Surrogate-model predictions

* theta-alumina, Nb<sub>Al</sub>–B<sub>Al</sub>: ML-predicted HSE06 E<sub>b</sub> ((B<sub>Al</sub>-Nb<sub>Al</sub>)<sup>-</sup> formed from B<sub>Al</sub><sup>0</sup> + Nb<sub>Al</sub><sup>-</sup>, isolated defects minus complex) 0.53 eV
* m-hafnium oxide, F<sub>i</sub>–P<sub>Hf</sub>: ML-predicted HSE06 (remark: shallow levels aren't counted) (+/2+) level relative to the valence band maximum 0.29 eV
* 4H-silicon carbide, H<sub>i</sub>–Te<sub>Si</sub>: ML-HSE06 (remark: shallow levels aren't counted) (+/3+) level relative to the valence band maximum 0.6 eV
* diamond cubic silicon (Fd-3m, no. 227), Cr<sub>i</sub>–Cl<sub>i</sub>: ML-predicted HSE06 (remark: shallow levels aren't counted) (+/2+) level relative to the valence band maximum 0.28 eV